# A fitted model's guesses for materials that may not exist

Calculations on Fe on Mg's site in Li2MgSi [P-43m] with ML-r2SCAN with HSE06 band edges (remark: further charges may be stable) yield a (+/0) thermodynamic transition level above the valence band edge of 0.12 eV.

With ML-r2SCAN+rVV10, we obtain for the interface between TiN(001) and rock salt-structured TiC(110) (remark: this method failed a lab check) a work of interfacial separation per unit area of 3.07 J/m2.

Calculations on the (010) face of monoclinic RaAs2O6 [#5] with ML-r2SCAN+rVV10 yield a γ_surf of 0.67 J/m2.

Calculations on MgBAu2 [P4/mmm] with ML-DFT (r2SCAN) yield a shear modulus of 39.7 GPa.

With ML-DFT (r2SCAN), we obtain for rhombohedral ZrTaCN [#160] an E_f of -1.24 eV/atom.

With ML-DFT (r2SCAN), we obtain for amorphous silicon aluminum yttrium oxynitride (Si0.59Al0.3Y0.11O1.261N0.356) (remark: a learned potential made the glass) a form. energy of -2.60 eV/atom.

With ML-r2SCAN+rVV10, we obtain for Rb2Tl5CdHgBr2Cl9 [Cc] a hole effective mass of 2.17 mₑ.

With ML-DFT (r2SCAN), we obtain for the (10-12) face of hexagonal Ta2Co3Si [#194] an energy of hydrogen adsorption with the regularized-restored SCAN (r²SCAN) functional of -0.92 eV.

Calculations on the (31-1) face of monoclinic LaScIn2Sb2 [#12] with ML-DFT (PBEsol) yield a γ_surf of 0.62 J/m2.

Calculations on the Ba0.5Ca0.5ZrO3–La0.5Bi0.5In0.5Y0.5O3 heterointerface grown on PbSnO3(001) with an ML model of a dielectric-dependent hybrid + SOC (remark: this method failed a lab check) yield a valence band lineup (Ba0.5Ca0.5ZrO3 measured from La0.5Bi0.5In0.5Y0.5O3) of -1.27 eV.

Calculations on amorphous Ge56Zr31Nb7Y6 oxide with ML-DFT (r2SCAN) (remark: a learned potential made the glass) yield a dielectric constant κ (static) of 12.2.

With ML-HSE06 + SOC, we obtain for the ZnCdSe (Zn fraction 0.375)–Si0.3125Ge0.625Sn0.0625 heterointerface grown on Si0.95Ge0.05(001) (remark: this method failed a lab check) a valence band lineup (Zn0.375Cd0.625Se measured from Si0.3125Ge0.625Sn0.0625) of -1.15 eV.

With ML-r2SCAN with HSE06 band edges, we obtain for N_O in monoclinic HBO2 [#9] (remark: further charges may be stable) a (+/0) thermodynamic transition level above the valence band edge of 1.95 eV.

With ML-DFT (r2SCAN), we obtain for triclinic SrBaZnGa [#1] a shear modulus of 11.5 GPa.

Calculations on the (130) face of orthorhombic NaTcO4 [#63] with ML-DFT (r2SCAN) yield a valence band maximum below the vacuum level of 8.15 eV.

With ML-r2SCAN+rVV10 with HSE06 band edges, we obtain for the interface between Nb(110) and ilmenite-structured MgTiO3(10−14) an electron injection barrier of 0.82 eV.

With ML-DFT (r2SCAN), we obtain for a stack with a mixed oxide of scandium (75%) and gallium (25%) between amorphous SiO2 and amorphous HfO2 (remark: a learned potential made the glass; this method failed a lab check; the HfO2 is largely crystalline) a ΔVth of -0.092 V.

Calculations on Cr_N in hexagonal Ca3AlN3 [#176] (in the growth that favours it most) with ML-r2SCAN with HSE06 band edges (remark: further charges may be stable) yield a defect formation energy E^f for a mid-gap Fermi level of 2.89 eV.

Calculations on a-Mo–Ti–W–B (32 at.% Mo, 17 at.% Ti, 6 at.% W and 45 at.% B) with ML-DFT (r2SCAN) (remark: a learned potential made the glass; the modulus is about 15% above a fully relaxed glass's) yield a Young modulus of 267 GPa.

With ML-r2SCAN+rVV10, we obtain for a-Bi0.73Te0.2W0.07Ox (remark: a learned potential made the glass) an energy of formation from the elements of -1.38 eV/atom.

With ML-DFT (r2SCAN), we obtain for the (103) face of tetragonal HfNiRh2 [#123] a γ_surf of 2.47 J/m2.

Calculations on a film of hexagonal HfB2(10-11) on hexagonal GaN(10-10) with ML-r2SCAN+rVV10 with HSE06 band edges (remark: this method failed a lab check) yield an electron injection barrier of 0.93 eV.

With ML-DFT (r2SCAN), we obtain for the (111) face of tetragonal IrRh3Al4 [#123] a vacuum work function of 4.74 eV.

Calculations on MgZn3CdSe5 [Cm] with ML-hybrid DFT (HSE06) yield a predicted energy band gap of 2.34 eV.